Machine-learning estimates, not calculations

Within estimated r2SCAN+rVV10, the BiTi8O7(010) [Cmmm]/MoP(10-11) [P-6m2] interface is found to have a work per unit area to separate the interface into two free surfaces of 2.73 J m⁻². Within estimated r2SCAN+rVV10, the Mo(110) [Im-3m]/SrCaGe(100) [Pnma] interface (remark: this method failed a lab check: work of separation) is found to have a work per unit area to separate the interface into two free surfaces of 1.49 J m⁻².